Estimated by a model fitted to DFT

compound & theory & remark & work of separation [J/m²] \\
\hline
PdHg (101) deposited on NbC (100) & ML-r2SCAN+rVV10 & - & 1.86 \\
TeO3 (01-12) deposited on BaTe (100) & ML-r2SCAN+rVV10 & - & 2.01 \\
FeCo (110) deposited on trigonal La2O3 (01-11) & ML-r2SCAN+rVV10 & this method failed a lab check: work of separation & 1.41 \\
Ti4O5 (001) deposited on Cu15Si4 (100) & ML-r2SCAN+rVV10 & - & 1.98 \\
AuZn (110) deposited on FeAl6 (100) & ML-r2SCAN+rVV10 & - & 2.25 \\
cubic TaN (100) deposited on ErMg (100) & ML-r2SCAN+rVV10 & - & 2.52 \\
PtGe (001) deposited on NbIr (101) & ML-r2SCAN+rVV10 & - & 3.03 \\
P63/mmc Hf(10-10) on Pnma NiSi(011) & ML-r2SCAN+rVV10 & - & 5.2 \\